Compound, Space group, Functional, Predicted energy gap [eV]
Cr(PH3)F3, Aem2, ML-HSE06 hybrid DFT, 3.21